Surrogate-model predictions

We ran estimated r2SCAN+rVV10 on P4/mbm Hf3Si2(111) on C2/m As2Te3(100) (remark: this method failed a lab check: work of separation) and found that its work of separation is 2.29 J/m².
When P-3m1 TiSe2(0001) on Pnma IrSi(010) is calculated with estimated r2SCAN+rVV10, the work of separation is 1.27 J/m².
We ran estimated r2SCAN+rVV10 on rhodium(110) [Fm-3m]/HoHg(111) [Pm-3m] and found that its work of separation is 4.29 J/m².
When YPt$_{2}$(110) [Fd-3m]/titanium aluminide (110) [P4/mmm] is calculated with estimated r2SCAN+rVV10, the work of separation is 3.61 J/m².
We ran estimated r2SCAN+rVV10 on P63/mmc Ti(10-11) on Im-3m Nb(110) and found that its work of separation is 4.31 J/m².
We ran estimated r2SCAN+rVV10 on ruthenium aluminide (110) on top of N-terminated ditantalum nitride (11−21) (ε-Fe2N structure) (remark: this method has passed no lab check, and failed one on pairs that react) and found that its work of separation is 3.3 J/m².
When P213 CoSi(111) on Fm-3m Cu(100) is calculated with estimated r2SCAN+rVV10, the work of separation is 3.28 J/m².
We ran estimated r2SCAN+rVV10 on nickel antimonide (10-11) [P6$_{3}$/mmc]/scandium arsenide (100) [Fm-3m] and found that its work of separation is 1.68 J/m².
When platinum monogermanide (001) [Pnma]/barium stannate (100) [Pm-3m] is calculated with estimated r2SCAN+rVV10 (remark: this method failed a lab check: work of separation), the work of separation is 1.53 J/m².
We ran estimated r2SCAN+rVV10 on tantalum phosphide (001) [I4$_{1}$md]/diplatinum silicide (112) [I4/mmm] and found that its work of separation is 4.27 J/m².
When Pnma NdRhO3(001) on Pnma SrHfO3(001) is calculated with estimated r2SCAN+rVV10, the work of separation is 3.23 J/m².
When titanium diantimonide (112) [I4/mcm]/pentamolybdenum trisilicide (101) [I4/mcm] is calculated with estimated r2SCAN+rVV10, the work of separation is 2.93 J/m².
When molybdenum disilicide (001) [I4/mmm]/dysprosium dihydride (110) [Fm-3m] is calculated with estimated r2SCAN+rVV10, the work of separation is 2.05 J/m².
We ran estimated r2SCAN+rVV10 on lithium telluride (110) [Fm-3m]/Bi$_{2}$In$_{4}$S$_{9}$(001) [P2$_{1}$/m] and found that its work of separation is 0.54 J/m².
When zirconium monotelluride (10-10) [P-6m2]/zirconium carbide (100) [Fm-3m] is calculated with estimated r2SCAN+rVV10, the work of separation is 0.59 J/m².
We ran estimated r2SCAN+rVV10 on vanadium monoboride (001) [Cmcm]/molybdenum diboride (10-11) [R-3m] and found that its work of separation is 5.03 J/m².
We ran estimated r2SCAN+rVV10 on indium(110) [I4/mmm]/barium hexafluorogermanate (11-20) [R-3m] (remark: this method failed a lab check: work of separation) and found that its work of separation is 0.28 J/m².
We ran estimated r2SCAN+rVV10 on lead(100) [Fm-3m]/Cr$_{5}$B$_{3}$(001) [I4/mcm] and found that its work of separation is 2.61 J/m².
When P21/m Pt6Si5(001) on P42/mnm MgF2(100) is calculated with estimated r2SCAN+rVV10 (remark: this method failed a lab check: work of separation), the work of separation is 0.36 J/m².
When Hf$_{2}$Ge(112) [I4/mcm]/pentamolybdenum trisilicide (101) [I4/mcm] is calculated with estimated r2SCAN+rVV10, the work of separation is 4.26 J/m².
When Sr(111) on Sc-ended ScB2(0001) (aluminium diboride structure) is calculated with estimated r2SCAN+rVV10 (remark: this method has passed no lab check, and failed one on pairs that react), the work of separation is 1.39 J/m².
We ran estimated r2SCAN+rVV10 on P63/mmc Tb(10-11) on Fm-3m TaN(100) and found that its work of separation is 2.83 J/m².
When Cr$_{5}$B$_{3}$(101) [I4/mcm]/tantalum nitride (10-11) [P-62m] is calculated with estimated r2SCAN+rVV10, the work of separation is 5.54 J/m².
We ran estimated r2SCAN+rVV10 on aluminum(001) on top of hafnium oxide (110) (polar orthorhombic hafnia structure) (remark: this method failed a lab check: a work of adhesion's change between two substrates) and found that its work of separation is 1.58 J/m².
We ran estimated r2SCAN+rVV10 on TaNi$_{2}$(110) [I4/mmm]/zirconium monosilicide (010) [Cmcm] and found that its work of separation is 3.81 J/m².
We ran estimated r2SCAN+rVV10 on magnesium diboride (10-11) [P6/mmm]/NaMgAs(101) [P4/nmm] (remark: this method failed a lab check: work of separation) and found that its work of separation is 0.81 J/m².
We ran estimated r2SCAN+rVV10 on P42/mnm RuO2(100) on Imma Zn2SnO4(010) [spinel (110)] (remark: this method failed a lab check: work of separation) and found that its work of separation is 2.61 J/m².
When ruthenium(0001) on top of lithium oxide (110) (antifluorite structure) is calculated with estimated r2SCAN+rVV10 (remark: this method failed a lab check: a work of adhesion's change between two substrates), the work of separation is 1.4 J/m².
We ran estimated r2SCAN+rVV10 on Bi$_{2}$Te$_{2}$Se(0001) [R-3m]/zinc metavanadate (201) [C2/m] and found that its work of separation is 0.29 J/m².
When LaGa$_{2}$(0001) [P6/mmm]/TbMg(100) [Pm-3m] is calculated with estimated r2SCAN+rVV10, the work of separation is 2.38 J/m².
We ran estimated r2SCAN+rVV10 on C2/m Pt3Si(10-1) on Fd-3m ZrMo2(110) and found that its work of separation is 5.61 J/m².
When tungsten ditelluride (001) [Pmn2$_{1}$]/lithium peroxide (0001) [P6$_{3}$/mmc] is calculated with estimated r2SCAN+rVV10 (remark: this method failed a lab check: work of separation), the work of separation is 0.44 J/m².